Learned estimates of DFT results for possibly hypothetical materials

compound; space group; case; method; remark; formation energy (EF = Eg/2) [eV]
MgCu2SiSe2S2; Fmm2, orthorhombic; scandium atom occupying a magnesium lattice site, under the most favorable growth conditions for the defect; ML-r2SCAN with HSE06 band edges; further charges may be stable; 1.34